Machine-learned estimates follow: all values approximate what the named method would give, and none is a calculation or measurement. Some random noise has been added.

The table lists the estimated DFT (r2SCAN) segregation energy (negative when the best interface site is more stable than a site inside the semiconductor) for the ZrGe₂/Ge (110) interface with a single tungsten interstitial (remark: an idealized interface) as -2.5 eV.
Estimated DFT (r2SCAN) puts the interface segregation energy (lowest-energy interface site minus semiconductor bulk site) for zinc on the Si sublattice at the boundary between Si (110) and a film of YC₂ (remark: an idealized interface) at -1.72 eV.
The estimated DFT (r2SCAN) value of the segregation energy per dopant atom for interstitial silver at the Si (110) face beneath a layer of Au₂Ga (remark: an idealized interface) is -2.07 eV.
Question: For phosphorus on the Ge sublattice at the Ge (110) face beneath a layer of Ru (hcp) (remark: an idealized interface), what is the minimum segregation energy (interface minus semiconductor interior, at the most favourable site) in estimated DFT (r2SCAN)? Answer: -1.71 eV.
The estimated DFT (r2SCAN) prediction for the segregation energy (best interface site versus semiconductor bulk, negative values favour pile-up) of an interface between WSi₂ and Si (001) containing gallium substituting for Si (remark: an idealized interface) is -0.7 eV.
The estimated DFT (r2SCAN) number for the segregation energy (energy change on moving the dopant from inside the semiconductor to its most stable interface site) of the iron interstitial at the interface of Cr₃Si on Si (001) (remark: an idealized interface) is about -2.7 eV.
Modelling an interstitial gold atom sitting between the Sn film and the Si (110) surface (remark: an idealized interface) with estimated DFT (r2SCAN), one finds that the dopant segregation energy is about -2.90 eV.
As for an extra tungsten atom between lattice sites at the junction of YNi and Si (001) (remark: an idealized interface), the best-site segregation energy with estimated DFT (r2SCAN) comes out at about -2.5 eV.
The estimated DFT (r2SCAN) value of the interfacial segregation energy for an interstitial chlorine atom at the interface of Pd (fcc) on Si (111) (remark: an idealized interface) is -3.1 eV.
